Approximate values: calculated results with some random noise added.

Applied to P in a void of the film (site 2, with 1 Ni and 6 Si as neighbours) at a contact of amorphous Ni0.50Si0.50 on Si, sample 3, approximate r2SCAN (VASP, relaxed, force limit: 0.045) gives the energy change on segregation from the bulk as -0.20 eV.
[approximate HSE06 + SOC] The energy change on segregation from the bulk for B substituting for Si in plane 3 (site 2, 4 Si neighbors) at the a-Ti0.50Si0.50/Si interface, sample 16 is -0.64 eV.
For Al for Si in plane 1 (site 5, with 2 Ti and 3 Si as neighbours) at a contact of amorphous Ti0.50Si0.50 on Si, wide sample 9, the approximate HSE06 (VASP, unrelaxed) energy change on segregation from the bulk is -1.38 eV.
Approximate HSE06 + SOC energy change on segregation from the bulk for the Si0.5Ge0.5/amorphous Ti0.33(Si,Ge)0.67 interface (sample 3) with P in place of Si at site 1 of layer 3 (neighboring atoms: 1 Ge and 3 Si): about -0.82 eV.
In this work, the energy change on segregation from the bulk for interstitial Se in the amorphous film of an a-Ti0.50Si0.50/Si contact (site 3, 1 Ti and 6 Si neighbors, sample 22) at the approximate r2SCAN (VASP, relaxed) level is -1.53 eV.
With approximate HSE06 (VASP, unrelaxed, spin orbit: False), the energy change on segregation from the bulk for In substituting for Ge in the amorphous Ti0.50(Si,Ge)0.50 contact film on Si0.5Ge0.5 (site 11 with 4 Ti, 2 Ge and 1 Si neighbors, wide sample 4) is about -1.0 eV.
Evaluating the energy change on segregation from the bulk for Ga for Si in plane 2 (site 1, with 3 Ge and 1 Si as neighbours) at a contact of amorphous Ti0.50(Si,Ge)0.50 on Si0.5Ge0.5, sample 4 with approximate HSE06 + SOC gives -0.77 eV.
With exchange and correlation described by approximate r2SCAN (VASP, relaxed), the energy change on segregation from the bulk for Se for Si in plane 5 (site 8, with 4 Si as neighbours) at a contact of amorphous Ti0.50Si0.50 on Si, wide sample 1 is -0.2 eV.
Evaluating the energy change on segregation from the bulk for B for Ge in plane 1 (site 2, with 3 Ti, 2 Ge and 1 Si as neighbours) at a contact of amorphous Ti0.50(Si,Ge)0.50 on Si0.5Ge0.5, sample 2 with approximate HSE06 + SOC gives -0.79 eV.
